Machine-learning estimates, not calculations

Crystal & Space group & System & Functional & Migration barrier [eV] \\
\hline
bulk 2H-tungsten diselenide & - & interstitial bromine diffusion, charge state +1 & ML-predicted r2SCAN & 0.85 \\
orthorhombic yttrium fluoride & - & interstitial cobalt diffusion, charge state +2 & ML-HSE06 & 1.73 \\
anatase titanium dioxide & - & interstitial cobalt diffusion, charge state +2 & ML-estimated r2SCAN & 0.79 \\
ZnTe & F-43m & Fe migration by the vacancy mechanism, zinc-blende, on Zn's site, paired with a vacancy of Zn, charge -2 & ML-r2SCAN & 1.29 \\
zinc-blende ZnS & - & interstitial germanium diffusion, charge state +1 & ML-predicted r2SCAN & 0.76 \\
zinc selenide (ZnSe) & - & interstitial indium diffusion, charge state +1 & ML-estimated r2SCAN & 0.94 \\
cuprite copper(I) oxide & - & interstitial zinc diffusion, charge state 0 & ML-estimated HSE06 & 0.42 \\
monoclinic zirconium dioxide & - & interstitial boron diffusion, charge state +1 & surrogate r2SCAN & 1.23 \\
germanium (Ge) & - & interstitial bromine diffusion, charge state +3 & ML-predicted r2SCAN & 1.66 \\
Ga2O3 & C2/m & Cr migration by the interstitial mechanism, β-phase, charge +2 & ML-r2SCAN & 0.66 \\
iridium (Ir) & - & interstitial boron diffusion & ML-predicted r2SCAN & 1.31 \\
tetragonal tin monoxide & - & interstitial iron diffusion, charge state +2 & ML-estimated r2SCAN & 0.67 \\
ordered ferroelectric Hf$_{0.5}$Zr$_{0.5}$O$_{2}$ & - & interstitial copper diffusion, charge state +2 & ML-r2SCAN & 1.71 \\
indium phosphide (InP) & - & interstitial helium diffusion, charge state 0 & surrogate r2SCAN & 0.8 \\
rhombohedral yttrium oxyfluoride & - & migration of the Zr$_\text{Y}$–Vac$_\text{Y}$ pair, charge state -2 & ML-estimated HSE06 & 3.26 \\
fluorite-type calcium fluoride & - & migration of the Ge$_\text{Ca}$–Vac$_\text{Ca}$ pair, charge state 0 & ML-predicted r2SCAN & 2.02 \\
cadmium telluride (CdTe) & - & migration of the Se$_\text{Te}$–Vac$_\text{Te}$ pair, charge state 0 & surrogate r2SCAN & 1.64 \\
magnesium oxide (MgO) & - & migration of the Lu$_\text{Mg}$–Vac$_\text{Mg}$ pair, charge state -1 & estimated r2SCAN & 3.12 \\
bixbyite yttria & - & interstitial bismuth diffusion, charge state +3 & ML-estimated r2SCAN & 1.7 \\
diamond-cubic carbon & - & migration of the H$_\text{C}$–Vac$_\text{C}$ pair, charge state +1 & ML-r2SCAN & 4.12 \\
α-quartz germania & - & interstitial boron diffusion, charge state +3 & ML-r2SCAN & 0.83 \\
zinc oxide (ZnO) & - & migration of the Ni$_\text{Zn}$–Vac$_\text{Zn}$ pair, charge state 0 & ML-r2SCAN & 1.3 \\
HfSiO4 & I41/amd & P migration by the interstitial mechanism, zircon-type, charge +1 & ML-estimated r2SCAN & 1.19 \\
monoclinic hafnia & - & migration of the Ni$_\text{Hf}$–Vac$_\text{Hf}$ pair, charge state +2 & ML-r2SCAN & 3.01 \\